Machine-learning estimates, not calculations

estimated r2SCAN+rVV10 run on Pnma PdSi(111) on P63/mmc Ti2GaN(0001) finished: work of separation = 4.6 J/m²
estimated r2SCAN+rVV10 run on RuAl(110) on GeO2(100) (rutile structure) (remark: this method failed a lab check: a work of adhesion's change between two substrates) finished: work of separation = 1.9 J/m²
estimated r2SCAN+rVV10 run on V(110)/TaSi2(10−11) (C40 type) (remark: this method has passed no lab check, and failed one on pairs that react) finished: work of separation = 4.4 J/m²
estimated r2SCAN+rVV10 run on cubic ZnS(100) grown on BaF2(111) finished: work of separation = 0.5 J/m²